{"formula": "ScGe₂(010)/Ta(111) stack", "xc": "ML-r2SCAN+rVV10", "remark": "this method failed a lab check", "work of separation [J/m²]": 4.45}
{"formula": "I4/mcm Ta2B(101) on F-43m GaAs(110)", "xc": "ML-r2SCAN+rVV10", "remark": "this method failed a lab check", "work of separation [J/m²]": 2.67}
{"formula": "VH₂(111)/AcOBr(001) stack", "xc": "ML-r2SCAN+rVV10", "remark": "this method failed a lab check", "work of separation [J/m²]": 0.30}
{"formula": "P42/mnm RuO2(110) on R-3m Bi2Te2Se(0001)", "xc": "ML-r2SCAN+rVV10", "remark": "this method failed a lab check", "work of separation [J/m²]": 0.43}
{"formula": "VIr₃(110)/K₂PtCl₄(100) stack", "xc": "ML-r2SCAN+rVV10", "remark": "this method failed a lab check", "work of separation [J/m²]": 0.97}
{"formula": "Cu(100)/MoSe₂(0001) stack, coincidence cell 2", "xc": "ML-r2SCAN+rVV10", "remark": "this method failed a lab check", "work of separation [J/m²]": 0.97}
{"formula": "InGaN₂(100) [wurtzite (11-20)]/B₆P(0001) stack", "xc": "ML-r2SCAN+rVV10", "remark": "this method failed a lab check", "work of separation [J/m²]": 3.72}
{"formula": "SnSe(010) (Cmcm)/rhombohedral GeTe(11-20) stack", "xc": "ML-r2SCAN+rVV10", "remark": "this method failed a lab check", "work of separation [J/m²]": 0.41}